| crystal | space group | method | result |
|---|---|---|---|
| Al$_3$Li$_5$O$_{15}$Pd$_5$Sb$_2$ | Pmma, #51 | ML-HSE06 | high-frequency dielectric constant ε$_∞$ 5.20 |
| francium bismuth oxide FrBiO2 | C2/c, #15 | ML-r2SCAN | high-frequency dielectric constant ε$_∞$ 3.73 |
| Cl$_7$Cs$_3$Mg$_2$ | I4/mmm, #139 | ML-r2SCAN | high-frequency dielectric constant ε$_∞$ 2.71 |
| Ca$_2$P$_2$S$_6$ | P2$_1$/c, #14 | ML-r2SCAN | electronic contribution to the dielectric constant from r2SCAN 4.85 |
| O$_8$SrV$_2$Zr | P$\bar{3}$m1, #164 | ML-r2SCAN | electronic contribution to the dielectric constant from r2SCAN 3.67 |
| Na$_3$VO$_4$ (sodium orthovanadate) | C2/c, #15 | ML-HSE06 | high-frequency dielectric constant ε$_∞$ 2.65 |
| ordered Cs$_{1.75}$Rb$_{0.25}$SmF$_5$ | P3$_1$21, #152 | ML-r2SCAN | high-frequency dielectric constant ε$_∞$ 2.18 |
| O$_6$ScSr$_2$Ta | Fm$\bar{3}$m, #225 | ML-HSE06 | high-frequency dielectric constant ε$_∞$ 4.03 |
| LiRhS$_2$ | P3m1, #156 | ML-r2SCAN and r2SCAN+rVV10 | high-frequency dielectric constant ε$_∞$ 10.1 |
| Ba3Mg3V7PO26 | C2/c | ML-r2SCAN | electronic contribution to the dielectric constant from r2SCAN 3.52 |
| In$_2$O$_5$P | P$\bar{1}$, #2 | ML-r2SCAN and HSE06 | high-frequency dielectric constant ε$_∞$ 3.70 |
| As$_2$KO$_8$Ta | C2/m, #12 | ML-HSE06 | high-frequency dielectric constant ε$_∞$ 2.88 |
| C$_4$H$_8$Cl$_3$NO | Cc, #9 | ML-HSE06 | high-frequency dielectric constant ε$_∞$ 2.51 |
| ordered Hg$_{0.25}$Zn$_{0.75}$Te | I$\bar{4}$2m, #121 | ML-r2SCAN and r2SCAN+rVV10 | high-frequency dielectric constant ε$_∞$ 8.8 |
| B$_6$InMnO$_{18}$Sr$_6$ | P$\bar{1}$, #2 | ML-r2SCAN+U and HSE06 | high-frequency dielectric constant ε$_∞$ 3.09 |
| O$_4$Ra$_5$S | Immm, #71 | ML-HSE06 | high-frequency dielectric constant ε$_∞$ 4.00 |
| CuF$_5$Mg | Immm, #71 | ML-r2SCAN | electronic contribution to the dielectric constant from r2SCAN 2.88 |
| Gd$_2$O$_{10}$Ti$_2$W | Cmc2$_1$, #36 | ML-PBEsol | high-frequency dielectric constant ε$_∞$ 5.46 |
| GaLi$_4$O$_6$Sb | C2, #5 | ML-r2SCAN | electronic contribution to the dielectric constant from r2SCAN 3.34 |
| BaNd2S4 | Pnma | ML-r2SCAN | electronic contribution to the dielectric constant from r2SCAN 5.64 |
| CaMnSe$_3$Sr | Pnma, #62 | ML-HSE06 | high-frequency dielectric constant ε$_∞$ 5.36 |
| Ag$_3$Ca$_2$Cs$_3$Hf$_3$Te$_{11}$ | Cm, #8 | ML-HSE06 | high-frequency dielectric constant ε$_∞$ 7.20 |
| TmTaO$_4$ (thulium tantalate) | C2/c, #15 | ML-HSE06 | high-frequency dielectric constant ε$_∞$ 4.11 |
| BaO$_6$P$_2$ | Pa$\bar{3}$, #205 | ML-HSE06 | high-frequency dielectric constant ε$_∞$ 2.54 |
| Sn16SeS31 | R3m | ML-r2SCAN | high-frequency dielectric constant ε$_∞$ 6.80 |
| GdFe3(LaO3)4 | R32 | ML-r2SCAN+U and HSE06 | high-frequency dielectric constant ε$_∞$ 4.86 |
| SrWO$_4$ (strontium tungstate) | P4/nbm, #125 | ML-r2SCAN | high-frequency dielectric constant ε$_∞$ 3.43 |
| BiCu$_2$LaO$_2$Se$_2$ | P4mm, #99 | ML-r2SCAN | high-frequency dielectric constant ε$_∞$ 10.4 |
| C$_{30}$H$_{22}$N$_6$ | P$\bar{1}$, #2 | ML-r2SCAN | high-frequency dielectric constant ε$_∞$ 3.27 |
| AsPSr$_3$ | P2$_1$/c, #14 | ML-r2SCANh | high-frequency dielectric constant ε$_∞$ 7.01 |
| Sc$_2$Se$_2$Te | Immm, #71 | ML-r2SCAN and r2SCAN+rVV10 | high-frequency dielectric constant ε$_∞$ 9.5 |
| O$_4$SSn | P2$_1$/c, #14 | ML-HSE06, on the structure from r2SCAN+rVV10 | electronic contribution to the relative permittivity at the HSE06 level 3.28 |